Approximate values from a learned model for possibly hypothetical materials

## V(110) on a Ga2O3(01−12) (corundum type) substrate
ML-r2SCAN+rVV10 with HSE06 band edges results
n-type barrier height: 0.46 eV

## Yb3Pd2Al9 (Immm)
ML-DFT (r2SCAN) results
Drude plasma energy ħΩ_p: 2.90 eV

## bilayer of As2TeO6
ML-r2SCAN+rVV10 results
remark: this method failed a lab check
separation energy per unit area: 0.422 J m-2

## Cu2 Pd8 Sb1 (Pm, No. 6)
ML-DFT (r2SCAN) results
formation energy per atom: -0.18 eV atom⁻¹

## GaPt deposited on a-HfSiO4
ML-DFT (r2SCAN) results
remark: a learned potential made the glass; this method failed a lab check
EWF: 4.50 eV

## Bi9 Mn2 Na4 O26 Sb3 (P-1, No. 2)
ML-r2SCAN+U results
electron band mass: 4.8 m₀

## Co2 Mg4 Pd5 Sc4 (101) surface (P-42m, No. 111)
ML-DFT (r2SCAN) results
γ_surf: 1.49 J m-2

## Cs1 La1 O3 Pd1 (C2/m, No. 12)
ML-hybrid DFT (HSE06) results
predicted energy gap: 2.02 eV

## Mo1 O3 (Pbcm, No. 57), yttrium at the molybdenum position
an ML model of the study of a defect (r2SCAN, against HSE06's band edges) results
remark: further charges may be stable
ΔEf of the defect at midgap under optimal growth conditions for its formation: 4.68 eV

## amorphous Ta54Ge46 oxynitride with 54% N
ML-r2SCAN+rVV10 results
remark: a learned potential made the glass
formation energy: -1.58 eV atom⁻¹

## Fe4 Ni1 Si1 (P4/mcc, No. 124)
ML-DFT (r2SCAN) results
ρ(300 K): 20.5 micro-ohm cm

## Al1 Ga1 Ge1 (I4mm, No. 107)
ML-DFT (r2SCAN) results
orientation-averaged linear expansion coefficient α(300 K): 22.8 ppm/K

## MgZnHfO4 (Imma)
ML-DFT (r2SCAN) results
hole effective mass: 2.04 m₀

## 6H-A phase of Ba3NiSb2O9
ML-r2SCANh results
high-frequency dielectric constant: 3.85

## Nb2 Tl1 (Pnma, No. 62)
ML-r2SCAN, quasi-harmonic to first order results
αV/3 at room temperature (r2SCAN): 9.6 ppm/K

## F6 In1 Na1 Sn1 (P4_2nm, No. 102)
ML-r2SCAN+rVV10 results
formation energy per atom: -2.71 eV atom⁻¹